* NbTc4Rh (F-43m): ML-r²SCAN wavelength of the dip in reflectivity 493 nm
* Sr2MgWC (P4/mmm): ML-r²SCAN wavelength of the dip in reflectivity 538 nm
* DyMn2Si2 (I4/mmm): ML-r²SCAN wavelength of the dip in reflectivity 470 nm
* Mn3CuSb (Pm-3m): ML-r²SCAN wavelength of the dip in reflectivity 463 nm
* Ti2IrSb (Cmcm): ML-r²SCAN wavelength of the dip in reflectivity 466 nm
* RhKZn6 (P4/mmm): ML-r²SCAN wavelength of the dip in reflectivity 464 nm
* Sr2Mn6Ga3 (P-62m): ML-r²SCAN wavelength of the dip in reflectivity 478 nm
* SrAu3Si2 (C2/m): ML-r²SCAN wavelength of the dip in reflectivity 461 nm
* ThRuPt2 (Amm2): ML-r²SCAN wavelength of the dip in reflectivity 477 nm
* Sr6CaMg (I4/mmm): ML-r²SCAN wavelength of the dip in reflectivity 446 nm
* AcScMg4 (F-43m): ML-r²SCAN wavelength of the dip in reflectivity 592 nm
* YHfZrCu3Si2Rh (Amm2): ML-r²SCAN wavelength of the dip in reflectivity 559 nm